Surrogate-model predictions

1. film of cubic germanium telluride (110) on neodymium scandate (001): surrogate r2SCAN+rVV10 work per unit area to separate the interface into two free surfaces 1.02 J m-2
2. film of tungsten carbide (10-11) on tricalcium tungstate (010): surrogate r2SCAN+rVV10 (remark: this method failed a lab check: work of separation) work per unit area to separate the interface into two free surfaces 2.1 J m-2
3. Fd-3m Si(100) on I4/mmm Bi2O2Te(101): surrogate r2SCAN+rVV10 work per unit area to separate the interface into two free surfaces 1.21 J m-2
4. film of ruthenium (0001) on cubic lanthanum (110): surrogate r2SCAN+rVV10 work per unit area to separate the interface into two free surfaces 3.3 J m-2
5. film of LiPb (11-20) on Ti6O (0001): surrogate r2SCAN+rVV10 work per unit area to separate the interface into two free surfaces 2.25 J m-2
6. film of scandium monosilicide (010) on Ir3Si (110): surrogate r2SCAN+rVV10 work per unit area to separate the interface into two free surfaces 5 J m-2
7. film of lithium (111) on LaGa2 (10-12): surrogate r2SCAN+rVV10 work per unit area to separate the interface into two free surfaces 1.82 J m-2
8. film of cesium (110) on molybdenum digermanide (001): surrogate r2SCAN+rVV10 work per unit area to separate the interface into two free surfaces 1.27 J m-2
9. film of trinickel phosphide (110) on aluminum antimonide (100): surrogate r2SCAN+rVV10 (remark: this method failed a lab check: work of separation) work per unit area to separate the interface into two free surfaces 1.78 J m-2
10. CuAu(101) on C-ended WC(0001) (tungsten carbide structure): surrogate r2SCAN+rVV10 (remark: this method has passed no lab check, and failed one on pairs that react) reversible work per unit area to separate the interface into two free surfaces 3.27 J m-2
11. Fm-3m Ag(110) on P6/mmm La10Si8O3(10-10): surrogate r2SCAN+rVV10 work per unit area to separate the interface into two free surfaces 1.89 J m-2
12. film of sodium arsenide (0001) on barium aluminate (0001): surrogate r2SCAN+rVV10 work per unit area to separate the interface into two free surfaces 2.13 J m-2